Surrogate-model predictions.

Calculations on a substitutional Se impurity at the As site in RhAs2 (space group P2_1/c, #14) with ML-DD-RSH-CAM (remark: further charges may be stable) yield a transition level below conduction band (0/-1) of 0.01 eV.

With ML-r2SCAN+rVV10 with HSE06 band edges, we obtain for O vacancy in CuHfGeO4 (space group I-4) (remark: further charges may be stable) a transition level below conduction band (0/-1) of 0.92 eV.

Calculations on Se on Bi's site in Mg2Bi4Te4Se3S (space group R-3m) with ML-DD-RSH-CAM (remark: further charges may be stable) yield a transition level below conduction band (0/-1) of 0.55 eV.

With ML-r2SCAN with HSE06 band edges, we obtain for a substitutional Al impurity at the Si site in Sr2Si (space group Pnma, #62) (remark: further charges may be stable) a transition level below conduction band (0/-1) of 0.25 eV.